Surrogate-model predictions

[ML-estimated HSE06] bixbyite indium(III) oxide (Ia-3), pair made of a Hf-on-In substitution and a Se-on-O substitution (remark: shallow levels aren't counted): (7+/5+) level relative to the valence band maximum = 0.33 eV
[ML-predicted HSE06] rutile germania, pair made of interstitial Cu and interstitial Mn (remark: shallow levels aren't counted): (4+/3+) level relative to the valence band maximum = 1.16 eV